Estimated by a model fitted to DFT

Q: What does ML-predicted HSE give for vacancy-assisted diffusion of substitutional As on O sites in Al2O3 (aluminum(III) oxide) [R-3c] (corundum, charge state -1)?
A: The migration barrier is 4.81 eV.